ML-r2SCAN gives VPdAs [Pnma] a max. plasma freq. of 1.60 eV.